Machine-learning estimates, not calculations

According to ML-predicted r²SCAN+rVV10, the Be(0001)–Ni2Si(100) interface (remark: this method has passed no lab check, and failed one on pairs that react) has an ideal work of separation (W_sep) of 3.2 J/m². At the ML-predicted r²SCAN+rVV10 level, the Mo(110)–YTaO4(010) interface (remark: this method failed a lab check: a work of adhesion's change between two substrates) shows an ideal work of separation (W_sep) of 1.4 J/m². According to ML-predicted r²SCAN+rVV10, Ag3PO4(110) [P-43n] on a KCl(110) [Fm-3m] substrate has a separation work of 0.7 J/m². According to ML-predicted r²SCAN+rVV10, NdGa2(10-12) [P6/mmm] on an Y5Ge3(10-10) [P63/mcm] substrate has a separation work of 2.2 J/m². At the ML-predicted r²SCAN+rVV10 level, P63/mmc Re(0001) on Pm-3m NdZn(111) shows a separation work of 3.4 J/m². At the ML-predicted r²SCAN+rVV10 level, TmNiSb(100) [F-43m] on a LiCoO2(10-14) [R-3m] substrate shows a separation work of 1.8 J/m². At the ML-predicted r²SCAN+rVV10 level, Sr3GeO(010) [Pnma] on a CaWO4(001) [I41/a] substrate shows a separation work of 1 J/m². At the ML-predicted r²SCAN+rVV10 level, Pt(111) on Mo2B(101) (CuAl2 structure) (remark: this method has passed no lab check, and failed one on pairs that react) shows an ideal work of separation (W_sep) of 4.9 J/m². At the ML-predicted r²SCAN+rVV10 level, FeAl3Si2(001) [Pbcn] on a CuAl(001) [C2/m] substrate shows a separation work of 3 J/m². At the ML-predicted r²SCAN+rVV10 level, C2/m Ni3Sn4(100) on P63/mmc Ta2AlC(0001) shows a separation work of 3.9 J/m². According to ML-predicted r²SCAN+rVV10, Y3Ge4(001) [Cmcm] on a MgAu(110) [Pm-3m] substrate has a separation work of 1.7 J/m². According to ML-predicted r²SCAN+rVV10, LaZn5(10-10) [P6/mmm] on a MoP(10-10) [P-6m2] substrate has a separation work of 2.7 J/m². According to ML-predicted r²SCAN+rVV10, ThNi2(10-10) [P6/mmm] on a LaH2(110) [Fm-3m] substrate has a separation work of 2.9 J/m². At the ML-predicted r²SCAN+rVV10 level, MgAl2O4(110) [Fd-3m] on a KH(110) [Fm-3m] substrate shows a separation work of 1 J/m². According to ML-predicted r²SCAN+rVV10, V3Si(110) [Pm-3n] on a CaAg(001) [Cmcm] substrate has a separation work of 2.3 J/m². At the ML-predicted r²SCAN+rVV10 level, Fm-3m ErSb(100) on R3m CsGeI3(11-20) (remark: this method failed a lab check: work of separation) shows a separation work of 0.4 J/m². At the ML-predicted r²SCAN+rVV10 level, Na(100) [Im-3m] on a MgAu(110) [Pm-3m] substrate shows a separation work of 1 J/m². According to ML-predicted r²SCAN+rVV10, TiAl3(001) [I4/mmm] on a Zr3O(10-11) [R-3c] substrate has a separation work of 3.3 J/m². At the ML-predicted r²SCAN+rVV10 level, AlN(11-20) [P63mc] on a BiTaO4(010) [Pnna] substrate shows a separation work of 1.8 J/m². At the ML-predicted r²SCAN+rVV10 level, Pt(100) [Fm-3m] on a Rh(110) [Fm-3m] substrate shows a separation work of 4.3 J/m². According to ML-predicted r²SCAN+rVV10, Sr4P2O(001) [I4/mmm] on a TiS3(001) [P21/m] substrate has a separation work of 0.7 J/m². At the ML-predicted r²SCAN+rVV10 level, Pm-3m KMgH3(110) on P-4m2 AlGaAs2(112) [zincblende (110)] shows a separation work of 1.2 J/m². According to ML-predicted r²SCAN+rVV10, NbN(100) [Fm-3m] on an Ag2F(01-11) [P-3m1] substrate has a separation work of 2.2 J/m². At the ML-predicted r²SCAN+rVV10 level, C2/m TaSb2(10-1) on P-3m1 Hf2N2S(0001) (remark: this method failed a lab check: work of separation) shows a separation work of 0.5 J/m².